Learned estimates of DFT results (not calculations):

[ML-r2SCAN+rVV10] vanadium tantalum sulfide (VTaS4) in P-6m2, hexagonal: lowest plasma frequency = 0.27 eV
[ML-r2SCAN+rVV10] SrInHgGe2Bi4 in Pmmm, orthorhombic: lowest plasma frequency = 3.36 eV
[ML-r²SCAN] Pt-Re compound Pt8Re in I4/mmm, tetragonal: lowest plasma frequency = 5.24 eV
[ML-r²SCAN] Mg-Pt-Cu compound Mg5Pt4Cu in P31m, trigonal: lowest plasma frequency = 5.16 eV
[ML-r²SCAN] barium rhodium chromium selenide (BaRhCrSe3) in Cmcm, orthorhombic: lowest plasma frequency = 0.70 eV
[ML-r²SCAN] Ba2LaHfNi7P6 in Pmn2_1, orthorhombic: lowest plasma frequency = 1.03 eV
[ML-r²SCAN] La2Ni2Cl3Al in Cm: lowest plasma frequency = 0.36 eV
[ML-r²SCAN] calcium rhodium silicide (Ca3RhSi4) in C2/m, monoclinic: lowest plasma frequency = 1.96 eV
[ML-r²SCAN] Sc-Hf-Zr compound Sc2HfZr in Pmm2, orthorhombic: lowest plasma frequency = 2.53 eV
[ML-r²SCAN] Ba-Ni-Pt-Al compound Ba2NiPt6Al in R-3m, rhombohedral: lowest plasma frequency = 1.33 eV
[ML-r2SCAN+rVV10] Ca-Mn-Co-Cu compound Ca4Mn2CoCu in Cmmm, orthorhombic: lowest plasma frequency = 1.76 eV
[ML-r²SCAN] Ca-Ir-Ga compound Ca2Ir2Ga in C2/c, monoclinic: lowest plasma frequency = 2.16 eV
[ML-r2SCAN+U+rVV10] copper nickel chloride (Cu6NiCl12) in R-3, rhombohedral: lowest plasma frequency = 0.44 eV
[ML-r²SCAN] CoSe3Ge2 in P-1, triclinic: lowest plasma frequency = 0.87 eV
[ML-r2SCAN+rVV10] Ge7IrTe16 in I-4, tetragonal: lowest plasma frequency = 0.80 eV
[ML-r²SCAN] RhAu15 in P-6m2: lowest plasma frequency = 5.66 eV